Learned estimates of DFT results for materials that may not exist (not simulated directly):

ML-r2SCAN with HSE06 band edges run on tetragonal Ag2 B1 In1 S4 (I-4, no. 82), C(B) center, in the growth limit that most favours this defect (remark: further charges may be stable) finished: formation energy ΔE_f with the Fermi level at the center of the bandgap = 2.12 eV
ML-r2SCAN with HSE06 band edges run on YCuSe2 (C2/m), interstitial H, in the growth that favours it most (remark: further charges may be stable) finished: formation energy ΔE_f with the Fermi level at the center of the bandgap = 1.85 eV
ML-r2SCAN with HSE06 band edges run on orthorhombic ordered Ga0.2Al0.8P (Imm2, no. 44), H(i) center, in the growth limit that most favours this defect (remark: further charges may be stable) finished: formation energy ΔE_f with the Fermi level at the center of the bandgap = 1.96 eV
ML-r2SCAN+rVV10 with HSE06 band edges run on tetragonal ordered Cd0.5Mg0.5Te (I-42d, no. 122), V(Cd) center, in the growth limit that most favours this defect (remark: further charges may be stable) finished: formation energy ΔE_f with the Fermi level at the center of the bandgap = 1.33 eV
ML-r2SCAN+rVV10 with HSE06 band edges run on orthorhombic As10 Li6 Mg2 P2 Si6 Sr1 (Pmc2_1, no. 26), As(i) center, in the growth limit that most favours this defect (remark: further charges may be stable) finished: formation energy ΔE_f with the Fermi level at the center of the bandgap = 1.84 eV
an ML model of the study of a defect (r2SCAN, against HSE06's band edges, with one trapped carrier's self-interaction removed) run on monoclinic Pb4TiO6 (lead titanium oxide) (Cc, no. 9), Cu(Pb) center (remark: further charges may be stable) finished: formation energy of the defect with the Fermi level at mid-gap, under growth conditions that favour it = 0.93 eV
ML-r2SCAN with HSE06 band edges run on monoclinic Ag3 P1 Se3 Sn1 (Cm, no. 8), V(Sn) center, in the growth limit that most favours this defect (remark: further charges may be stable) finished: formation energy ΔE_f with the Fermi level at the center of the bandgap = 0.75 eV
ML-r2SCAN with HSE06 band edges run on tetragonal CaSnO3 (calcium tin oxide) (I4_1/a, no. 88), La(Ca) center, in the growth limit that most favours this defect (remark: further charges may be stable) finished: formation energy ΔE_f with the Fermi level at the center of the bandgap = -1.18 eV